Values estimated by a neural network for known or invented materials.

| crystal | theory | remark | CBO (InP − Hg₀.₂₅Mg₀.₇₅S) [eV] |
|---|---|---|---|
| junction between Hg₀.₂₅Mg₀.₇₅S and InP grown on InP(001) | ML-HSE06+SOC | this method failed a lab check | -0.17 |